README: all listed values are machine-learned estimates of what the stated method would give and should not be cited as calculations or measurements. Some random noise has been added.

Surrogate r2SCAN+rVV10 relaxed film-substrate work of separation for LaOBr(001) (matlockite structure) covered first with 1.0e15 atoms/cm² of Cr and then with W(110) (remark: this method failed a lab check: a work of adhesion's change between two substrates): 0.83 J/m².
What does surrogate r2SCAN give for the interfacial work of separation of Mo2C(111) (ζ-Fe2N structure) covered first with a sheet density of 4.1e14 B atoms per cm² and then with Mg(0001) (remark: not checked against measurements)? about 2.8 J/m2.
Applied to the Pt(111)/LiCl(110) (rock salt structure) boundary decorated with B at a dose of 5.5e14 cm^-2 (remark: this method failed a lab check: a work of adhesion's change between two substrates), surrogate r2SCAN+rVV10 gives the film-substrate work of separation (including relaxation, with the impurity remaining on the surface where it is more stable) as 0.6 J/m2.
In surrogate r2SCAN, the film-substrate work of separation (including relaxation, with the impurity remaining on the surface where it is more stable) associated with the Pt(111)/HfO2(101) (tetragonal zirconia structure) interface with H at 11.1 atoms per nm² (remark: not checked against measurements) is about 0.2 J/m².
Property: impurity-modified work of separation; system: the Pd(001)/NbN(001) (rock salt structure) junction incorporating an amount of Cl equivalent to 0.54 ML (remark: not checked against measurements); surrogate r2SCAN value: about 0.5 J/m2.
The relaxed work of separation (cost per unit area of detaching the film, with the impurity on the more favourable face) for the Pd(001)/C-ended WC(0001) (tungsten carbide structure) stack with 2/3 ML of Cl between the layers (remark: this method has passed no lab check, and failed one on pairs that react), according to surrogate r2SCAN+rVV10, is 0.6 J/m².
Here the separation energy per unit area (after relaxation, impurity kept on the side that minimizes the energy) for Rh(111) in contact with Sr-ended orthorhombic perovskite-type SrHfO3(101) across an interface containing 12.8 atoms of N per square nanometre (remark: not checked against measurements) is given by surrogate r2SCAN as 0.06 J/m².
Surrogate r2SCAN+rVV10 | Nb(110) on ZrO2(100) (polar orthorhombic hafnia structure) with 3.9 N atoms per square nanometre between them (remark: this method failed a lab check: a work of adhesion's change between two substrates) | relaxed work of separation | 2.3 J/m2
The relaxed adhesion energy (work per area to split the interface, minimized over which surface keeps the impurity) for Pd(111) deposited over an amount of N equivalent to 1/4 ML on rock salt-type NbN(001) (remark: this method has passed no lab check, and failed one on pairs that react), according to surrogate r2SCAN+rVV10, is 2.70 J/m2.
The value we adopt for the surrogate r2SCAN relaxed separation work (lower of the values for leaving the impurity on the film or on the substrate) of Sb(0001)/RuB2(110) (ruthenium diboride structure) with F at a coverage of 2.25 ML between film and substrate (remark: not checked against measurements) is 0.1 J/m2.
